# Estimates from a network trained on simulations for materials that may not exist (not calculations)

orthorhombic Zr3Bi4AsSe4 (Pmma), (0 0 1)-oriented surface by ML-r2SCAN meta-GGA -> mean in-plane tensile surface stress 0.68 N/m